Crystal & Space group & Theory & Lowest bulk plasmon energy [eV] \\
\hline
Sr$_{2}$KPtN$_{2}$ & Pmmm, orthorhombic & ML-r²SCAN & 3 \\
Ti2Ga2Cu2SiNi & I4/m & ML-r²SCAN & 17 \\
Ca3Pt8Au & R3m & ML-r²SCAN & 13 \\
Zr4Mn2PdAu & P3m1 & ML-r²SCAN & 14 \\
Ba$_{2}$Sr$_{5}$Ca$_{4}$ & C2/m, monoclinic & ML-r²SCAN & 5 \\
Ca3NbIr2O9 & P-3m1 & ML-r²SCAN & 1 \\
Zn$_{2}$Rh$_{4}$HfMg & P4/mmm, no. 123 & ML-r²SCAN & 15 \\
InSmIr & R$\bar{3}$m, rhombohedral & ML-r2SCAN+rVV10 & 13 \\
W3Ga & P2/m & ML-r²SCAN & 22 \\
La$_{4}$Ag$_{3}$ & I4/mmm, tetragonal & ML-r²SCAN & 10 \\
ErInGa & P6$_{3}$/mmc, hexagonal & ML-r²SCAN & 13 \\
ordered HgSe$_{0.5}$S$_{0.5}$ & I$\bar{4}$2d, tetragonal & ML-r²SCAN & 9 \\
LaEu$_{2}$In$_{2}$ & P3, trigonal & ML-r²SCAN & 11 \\
La$_{5}$Pt$_{2}$Sb & I4/mcm, tetragonal & ML-r²SCAN & 12 \\
ScZn$_{2}$In$_{2}$Pt$_{7}$Rh$_{20}$ & C2/m, monoclinic & ML-r²SCAN & 18 \\
Pt$_{2}$Ga & Pnma, orthorhombic & ML-r²SCAN & 19 \\